{"compound": "K3Rb3Ce2P4O16", "space_group": "P1", "method": "ML-r²SCAN+U shifted to the HSE06 gap", "refractive index at long wavelengths": 1.58}